La₂SbO₅F (space group P2₁/c) by ML-r²SCAN → linear pressure coefficient of Eg 50 meV/GPa
YCdW₂O₈ (space group Cmmm) by ML-r2SCAN+U → linear pressure coefficient of Eg -6 meV/GPa
Pb4Ti5Ge4O22 (space group C2/m) by ML-r²SCAN → linear pressure coefficient of Eg -15 meV/GPa